1. Mo3Ru/a-ZrO2: ML-r2SCAN (remark: a learned potential made the glass; this method failed a lab check) metal gate effective work function 4.1 eV
2. crystalline NbPt/a-ZrO2, interfacial oxygen 4.5 nm⁻²: ML-r2SCAN (remark: a learned potential made the glass; this method failed a lab check) metal gate effective work function 4.3 eV
3. crystalline Cr3Ir/a-ZrO2: ML-r2SCAN (remark: a learned potential made the glass; this method failed a lab check) metal gate effective work function 4.2 eV
4. Nb3Ru/a-HfO2: ML-r2SCAN (remark: a learned potential made the glass; this method failed a lab check) metal gate effective work function 3.8 eV
5. AlRh/a-ZrO2: ML-r2SCAN (remark: a learned potential made the glass; this method failed a lab check) metal gate effective work function 4.1 eV
6. Bi3Ti on amorphous SiO2: ML-r2SCAN (remark: a learned potential made the glass; this method failed a lab check) metal gate effective work function 4.1 eV
7. HfOs/a-ZrO2: ML-r2SCAN (remark: a learned potential made the glass; this method failed a lab check) metal gate effective work function 3.8 eV
8. largely disordered Zr3Ba/a-ZrO2: ML-r2SCAN (remark: a learned potential made the glass; this method failed a lab check) metal gate effective work function 3.5 eV
9. crystalline Al3Zr/a-Al2O3: ML-r2SCAN (remark: a learned potential made the glass; this method failed a lab check) metal gate effective work function 3.7 eV
10. crystalline CaTaC2/a-ZrO2: ML-r2SCAN (remark: a learned potential made the glass; this method failed a lab check) metal gate effective work function 3.6 eV
11. Co3Ni/a-ZrO2: ML-r2SCAN (remark: a learned potential made the glass; this method failed a lab check) metal gate effective work function 4.4 eV
12. crystalline Lu3AgN4/a-Al2O3: ML-r2SCAN (remark: a learned potential made the glass; this method failed a lab check) metal gate effective work function 4.1 eV
13. IrAl/a-HfO2: ML-r2SCAN (remark: a learned potential made the glass; this method failed a lab check) metal gate effective work function 4.0 eV
14. Ni3Zn on amorphous Al2O3 with 4.5 O/nm² between them: ML-r2SCAN (remark: a learned potential made the glass; this method failed a lab check) metal gate effective work function 5.4 eV
15. BaZr on amorphous SiO2: ML-r2SCAN (remark: a learned potential made the glass; this method failed a lab check) metal gate effective work function 2.8 eV
16. Mo3Sr on amorphous ZrO2: ML-r2SCAN (remark: a learned potential made the glass; this method failed a lab check) metal gate effective work function 3.5 eV
17. Ni3Au/a-HfO2, interfacial oxygen 2 nm⁻²: ML-r2SCAN (remark: a learned potential made the glass; this method failed a lab check) metal gate effective work function 4.9 eV
18. Ag3Cr/a-ZrO2: ML-r2SCAN (remark: a learned potential made the glass; this method failed a lab check) metal gate effective work function 4.0 eV
19. Ta3V/a-SiO2: ML-r2SCAN (remark: a learned potential made the glass; this method failed a lab check) metal gate effective work function 4.0 eV
20. Au3V/a-HfO2: ML-r2SCAN (remark: a learned potential made the glass; this method failed a lab check) metal gate effective work function 4.4 eV
21. Ta3Pd/a-ZrO2: ML-r2SCAN (remark: a learned potential made the glass; this method failed a lab check) metal gate effective work function 4.0 eV
22. crystalline IrMo/a-Al2O3: ML-r2SCAN (remark: a learned potential made the glass; this method failed a lab check) metal gate effective work function 4.8 eV
23. Ir3V/a-HfO2: ML-r2SCAN (remark: a learned potential made the glass; this method failed a lab check) metal gate effective work function 4.5 eV
24. AgHf/a-HfO2, interfacial oxygen 4.5 nm⁻²: ML-r2SCAN (remark: a learned potential made the glass; this method failed a lab check) metal gate effective work function 3.7 eV